Estimates, from a fitted model

Nd₄Tl₂Co₄Se₄O₉ has an ML-estimated volume per atom of 17.0 Å³. hexagonal DyCo₃Ir₂ [P6/mmm] has an ML-estimated volume per atom of 15.3 Å³. SrMgSiS4 has an ML-estimated volume per atom of 23 Å³. Li₅NiSeO₂ has an ML-estimated volume per atom of 12.7 Å³.